Values estimated by a neural network for materials that may not exist (not simulated directly):

Task: estimate the ML-r²SCAN result for crystalline Rh3Nb on amorphous Al2O3 with 2 O/nm² between them (remark: a learned potential made the glass).
Answer: unrelaxed work of separation 2.6 J/m²

Q: What does ML-r²SCAN+rVV10 give for CsIn4Bi2 (space group Cmmm)?
A: The shear modulus is 8 GPa.

Q: What does ML-HSE give for Ta2SrCaCuSbN4 (space group P2_1)?
A: The predicted band gap is 0.6 eV.

Task: estimate the ML-r²SCAN+rVV10 with HSE06 band edges result for F-43m ZnSe(110) on P-3m1 SnS2(0001).
Answer: valence offset (film less substrate) 1.2 eV

Q: What does ML-r²SCAN+rVV10 give for LiGeBrF2 (space group P1)?
A: The predicted band gap is 4.0 eV.

Task: estimate the ML-r²SCAN+rVV10 result for Im-3m Na(100)/Fd-3m MgAl2O4(100) (remark: this method failed a lab check).
Answer: work of separation 1.4 J/m²

Task: estimate the ML-r²SCAN result for the Sc3Ge9P5N10 (001) surface (space group Pbca).
Answer: ionization potential 5.3 eV

Q: What does ML-r²SCAN give for amorphous SiO2/HfO2 with a mixed-oxide dipole layer (75% Y, 25% Ga) (remark: a learned potential made the glass; this method failed a lab check; the HfO2 is largely crystalline)?
A: The threshold shift is -0.29 V.

Task: estimate the ML-HSE06+SOC result for the ZnxCd1−xSe (x = 0.1875)/In0.0625Al0.9375As0.875Sb0.125 interface, coherently strained to (001)-oriented InAs (remark: this method failed a lab check).
Answer: electron barrier from the first layer into the second 0.7 eV

Task: estimate the ML-r²SCAN+U result for KNaZr2Ga2O8 (space group P-1).
Answer: predicted band gap 4.5 eV

Q: What does ML-r²SCAN+rVV10 with HSE06 band edges give for Pmc21 AlInN2(010) [wurtzite (10-10)] on Pm-3m CsBr(110)?
A: The valence offset (film less substrate) is 1.5 eV.

Q: What does ML-r²SCAN give for the Ta5Sr4B2 (112) surface (space group P4/mbm)?
A: The work function is 2.6 eV.

Task: estimate the ML-r²SCAN result for Al2O3 covered by AlMg, with 7 interfacial O atoms per nm² (remark: a learned potential made the glass).
Answer: unrelaxed work of separation 3.0 J/m²

Q: What does ML-r²SCAN give for the Ac3V3Fe4Cu9 (11-20) surface (space group R-3)?
A: The work function is 3.3 eV.

Task: estimate the ML-r²SCAN+rVV10 result for Hf21Al10.2Ti3.9O65 glass (remark: a learned potential made the glass).
Answer: density 7.5 g/cm³

Q: What does ML-r²SCAN give for Zr3PdCo3Ge2 (space group P4mm)?
A: The bulk modulus is 152 GPa.

Q: What does ML-r²SCAN give for ScIn2Ag3S6 (space group Pmn2_1)?
A: The shear modulus is 14 GPa.

Q: What does ML-r²SCAN give for zinc tin diphosphide (ZnSnP2) (space group I-42d) (remark: without LO-TO splitting)?
A: The highest zone-center phonon frequency is 359 cm⁻¹.

Q: What does ML-r²SCAN+rVV10 give for V(110) deposited on Ta2C(01−11) (remark: this method failed a lab check)?
A: The work of separation is 4.7 J/m².

Task: estimate the ML-r²SCAN+rVV10 result for Si16Ta14.8O69.1 glass (remark: a learned potential made the glass).
Answer: formation energy -3.0 eV/atom

Task: estimate the ML-r²SCAN result for the TmRhSi2 (100) surface (space group Pnma).
Answer: adsorption energy of H by r2SCAN -0.7 eV

Q: What does ML-r²SCAN with HSE06's shift give for amorphous (Al2O3)0.381(HfO2)0.328(P2O5)0.112(ZrO2)0.179 (remark: a learned potential made the glass; this method failed a lab check)?
A: The predicted Tauc gap is 5.7 eV.

Q: What does an ML model of a dielectric-dependent hybrid+SOC give for the PbTiO3/Ba0.5Pb0.5Hf0.25Ti0.75O3 interface, coherently strained to (001)-oriented SrZr0.5Sn0.5O3 (remark: this method failed a lab check)?
A: The electron barrier from the first layer into the second is 0.0 eV.

Q: What does ML-r²SCAN give for Nd2ZnGe6 (space group Im-3m)?
A: The plasma frequency is 4.6 eV.